{"compound": "oP10-CrB4(101)/CdBeSe2(100) (P-4m2) [zincblende (110)] interface", "method": "ML-r2SCAN+rVV10", "smallest cross-interface atomic separation [Å]": 2.07}